Q: What does ML-r2SCAN+rVV10 give for (La<sub>2</sub>O<sub>3</sub>)<sub>0.383</sub>(HfO<sub>2</sub>)<sub>0.438</sub>(Ta<sub>2</sub>O<sub>5</sub>)<sub>0.18</sub> glass (remark: a learned potential made the glass)?
A: The formation energy is -3.63 eV/atom.

Task: estimate the ML-r2SCAN+rVV10 with HSE06 band edges result for the Cmce BaSiN<sub>2</sub>(010)/P4<sub>2</sub>/nmc ZrO<sub>2</sub>(100) heterojunction.
Answer: valence offset (film less substrate) 2.99 eV

Q: What does ML-r2SCAN+rVV10 with HSE06 band edges give for a vanadium substitutional on tungsten in WMoS<sub>4</sub> (#164) (in the growth that favours it most) (remark: further charges may be stable)?
A: The formation energy with Fermi level in mid gap is -0.28 eV.

Q: What does ML-r2SCAN+rVV10 with HSE06 band edges give for the P2<sub>1</sub>/c XeF<sub>4</sub>(10-2)/P2<sub>1</sub>/m TiS<sub>3</sub>(001) heterojunction?
A: The valence offset (film less substrate) is -3.72 eV.

Task: estimate the ML-r2SCAN result for Ge<sub>2</sub>OsAl<sub>2</sub>Si<sub>3</sub> (#2).
Answer: shear modulus 78 GPa

Q: What does ML-r2SCAN, from the Fermi surface give for Ta<sub>6</sub>V<sub>4</sub>Te<sub>15</sub> (#225)?
A: The mean plasma frequency is 0.94 eV.

Q: What does ML-r2SCAN+rVV10 give for the (21-30) surface of Pt2ThTi (P-6m2)?
A: The surface energy is 1.83 J/m2.

Q: What does ML-PBEsol give for Ba<sub>2</sub>BC<sub>2</sub> (#139)?
A: The formation energy is -0.01 eV/atom.

Q: What does ML-r2SCAN give for the (310) surface plane of HgAuO<sub>2</sub> (#12)?
A: The surface energy is 0.38 J/m2.

Q: What does ML-r2SCAN+rVV10 give for Ce6Ge2Te3Se (Cm)?
A: The predicted band gap is 0.00 eV.

Task: estimate the ML-HSE06 + SOC result for an Al<sub>x</sub>Ga<sub>1−x</sub>Sb (x = 0.8125)/In<sub>0.75</sub>Al<sub>0.25</sub>As<sub>0.6875</sub>Sb<sub>0.3125</sub> heterostructure, pseudomorphic on AlP(001) (remark: this method failed a lab check).
Answer: electron barrier from the first layer into the second -0.07 eV

Q: What does ML-r2SCAN give for amorphous Fe79P13Ni8 (remark: a learned potential made the glass)?
A: The formation energy is -0.04 eV/atom.